- Nb2BeSiS4 (space group Pmn21): ML-HSE06 with spin-orbit coupling where it matters, averaged at 300 K, over all directions direction-averaged hole mass from HSE06 0.5 mₑ
- amorphous Zr74Ta18La8 oxide: ML-DFT (r2SCAN) (remark: a learned potential made the glass) dielectric constant κ (static) 23